At the ML-r2SCAN+rVV10 with HSE06 band edges level, a barium dopant on a potassium site in KSH·3H2O [P21/c] (in the growth that favours it most) (remark: further charges may be stable) shows a formation energy with Fermi level in mid gap of 1.32 eV.

According to ML-HSE06, hydrogen at an interstitial site in alphaII-vanadyl phosphate (remark: further charges may be stable) has a transition level above valence band (+1/0) of 1.83 eV.

According to ML-r2SCAN+rVV10, Sr(111) bonded to Ta2O5(111) (remark: this method failed a lab check) has a work of separation of 1.70 J/m².

According to ML-r2SCAN, BaHf2Te2 [I4/mmm] has a shear modulus of 29.3 GPa.

At the ML-r2SCAN+rVV10 level, Ag(001) bonded to ScN(001) (remark: this method failed a lab check) shows a work of separation of 1.06 J/m².

According to ML-HSE06, Na4Li2Mn3F12 [R3m] has a predicted band gap of 4.38 eV.

At the ML-r2SCAN level, Ca13Zn4Bi6Au9 [P-62m] shows a bulk modulus of 51.1 GPa.

At the ML-r2SCAN with HSE06 band edges level, Mo3Ga on diamond(111) (remark: this method failed a lab check) shows an electron barrier of 4.14 eV.